These calculated values have been blurred a little, so none is exact

approximate HSE06 run on 4H-SiC, B_C-S_C complex finished: energy released by the reaction B_C(-1) + S_C(+2) → B_C–S_C(+1) = 1.02 eV
approximate HSE06 run on m-HfO2, Sc_Hf substitutional defect and one Si atom in place of a host Hf atom on neighbouring sites (remark: some electrons of Sc_Hf–Si_Hf(-3) may be the host's own; some electrons of Si_Hf(-2) may be the host's own) finished: binding energy when E_F lies at the conduction band's bottom = 0.2 eV
approximate HSE06 run on bulk hexagonal BN, B vacancy in the first coordination shell of a vacancy on the N sublattice (remark: the host may rearrange around v_B–v_N(+2); v_B can rearrange into a lower defect) finished: binding energy (attraction positive) for v_B(0) + v_N(+1) + h⁺ → v_B–v_N(+2) = 3.5 eV
approximate HSE06 run on wurtzite GaN, Al_Ga-Li_i complex finished: binding energy of the complex formed via Al_Ga(0) + Li_i(+1) → Al_Ga–Li_i(+1) = -0.39 eV
approximate HSE06 run on rutile GeO2 in P42/mnm, Si on the Ge sublattice with the Si_Ge substitutional defect as its nearest neighbour finished: E_B (neutral) = -0.38 eV
approximate HSE06 run on HfZrO4 in Pc, Mg on Hf's site next to Sr on Hf's site, an ordered alloy (remark: the host may rearrange around Mg_Hf–Sr_Hf(-2)) finished: complex binding energy, Mg_Hf(-2) + Sr_Hf(0) → Mg_Hf–Sr_Hf(-2) = 1.17 eV
approximate HSE06 run on InGaZnO4 in P2/m, complex of an Al_Zn substitution and a vacant O site, an ordered alloy finished: binding energy for all-neutral constituents = -0.73 eV
approximate HSE06 run on monoclinic ZrO2 in P21/c, single Al atom replacing Zr immediately neighbouring one Al atom in place of a host Zr atom finished: binding energy (positive if they attract) (Al_Zr(0) + Al_Zr(0) → Al_Zr–Al_Zr(0)) = 1.65 eV
approximate HSE06 run on zircon, ZrSiO4, F on O's site next to N on O's site (remark: the host may rearrange around F_O–N_O(-2); the host may rearrange around F_O(-1)) finished: association energy for F_O(-1) + N_O(-1) → F_O–N_O(-2) = -0.68 eV
approximate HSE06 run on wurtzite AlN, nearest-neighbour pair of a single H interstitial and Y substituting for Al finished: binding energy (positive if they attract) (Y_Al(0) + H_i(-1) → Y_Al–H_i(-1)) = 0.66 eV
approximate HSE06 run on c-Si, complex of In in place of one Si atom and an extra, interstitial F atom finished: binding energy (Fermi level at the valence band's top) = 0.54 eV
approximate HSE06 run on beta-Ga2O3 in C2/m, Be on Ga's site next to Ca on Ga's site finished: binding energy at E_F = mid-gap = 0.04 eV
approximate HSE06 run on β-Si3N4, Mg on Si's site next to Mg on Si's site (remark: the host may rearrange around Mg_Si–Mg_Si(+1); a lower state of Mg_Si–Mg_Si(+1) may be missing) finished: binding energy of the +1 complex = 2.09 eV
approximate HSE06 run on α-Al2O3, Mg on Al's site next to interstitial Cu (remark: Mg_Al–Cu_i can rearrange into a lower defect) finished: binding energy (Fermi level at mid-gap) = 0.52 eV
approximate HSE06 run on cubic Y2O3, calcium replacing an yttrium atom paired with substitutional fluorine on the oxygen sublattice (remark: a level of Ca_Y–F_O(-1) may be missing) finished: binding energy (positive if they attract) (Ca_Y(-1) + F_O(0) → Ca_Y–F_O(-1)) = 0.75 eV
approximate HSE06 run on hexagonal La2O3, N_O-V_La complex finished: binding energy of the pair in charge state -4 = -0.91 eV
approximate HSE06 run on zinc-blende GaSb, Si_Sb substitutional defect immediately neighbouring the Si-on-Sb substitution finished: binding energy (positive if they attract) (between neutral defects) = -0.38 eV
approximate HSE06 run on MgO in Fm-3m, B_Mg-Na_Mg pair finished: defect-pair binding energy for B_Mg(+1) + Na_Mg(-1) → B_Mg–Na_Mg(0) = 0.65 eV
approximate HSE06 run on cubic ZnSe, Al at a Zn site paired with a H interstitial finished: binding energy for E_F pinned at the conduction band's bottom = 1.03 eV
approximate HSE06 run on zinc-blende InP, Cd-on-In substitution in the first coordination shell of one Si atom in place of a host In atom finished: binding energy (positive if they attract) (Fermi level at the conduction band's bottom) = 0.47 eV
approximate HSE06 run on wurtzite ZnO in P63mc, complex of Na at a Zn site and a Zn vacancy (remark: the host may rearrange around Na_Zn–v_Zn(0); a level of Na_Zn may be missing) finished: stabilization energy of the pair in Na_Zn(-1) + v_Zn(+1) → Na_Zn–v_Zn(0) = 1.51 eV
approximate HSE06 run on zinc-blende BAs, As occupying one B site adjacent to the As-on-B substitution finished: binding energy (positive if they attract) (As_B(+1) + As_B(+1) → As_B–As_B(+2)) = -0.37 eV